* RbVP2O7 (space group P21/c): ML-r²SCAN+U shifted to the HSE06 gap long-wavelength index of refraction 1.7
* RaGe2Te3Se2 (space group Fd-3m): ML-r²SCAN+rVV10 shifted to the HSE06 gap long-wavelength index of refraction 2.9
* rubidium beryllium chloride RbBeCl3 (space group No. 12): ML-r²SCAN+U+rVV10 shifted to the HSE06 gap long-wavelength index of refraction 1.6
* magnesium manganese platinum oxide Mg2MnPt2O8 (space group No. 12): ML-r²SCAN shifted to the HSE06 gap long-wavelength index of refraction 2.3